Approximate values from a learned model for known or invented materials

According to ML-r2SCAN+rVV10, a (10-12)-oriented Cs2Na surface (space group P63/mmc) has a workfunction of 2.0 eV.

According to ML-r2SCAN+rVV10 with HSE06 band edges, R3m InSe(0001) on F-43m ZnTe(110) has a ΔEv (InSe relative to ZnTe) of -0.3 eV.

According to ML-r2SCAN+D4, As4O5 (space group P21/m) has an estimated VBM–CBM gap of 3.5 eV.

According to ML-HSE06, a (010)-oriented Ba2GeSe4 surface (space group P21/m) (from the bulk band edges) has an ionisation energy of 5.9 eV.

According to ML-r2SCAN+rVV10 with HSE06 band edges, TaSb2(001) (C2/m)/Zr3N4(100) (Pnma) (remark: this method failed a lab check) has an n-type Schottky barrier of 0.1 eV.

At the ML-r2SCAN+rVV10 with HSE06 band edges level, ZnCN2(110) (I-42d) on top of Sm2O2S(01-11) (P-3m1) (remark: 4f levels left out) shows a ΔEv (ZnCN2 relative to Sm2O2S) of -0.6 eV.

According to ML-r2SCAN, NdHf2As2W2C6 (space group Amm2) has an electron-phonon resistivity at 300 K of 56 uOhm cm.

According to ML-r2SCAN, Cs7Ag10Pd2 (space group C2/m) has an electron-phonon resistivity at 300 K of 50 uOhm cm.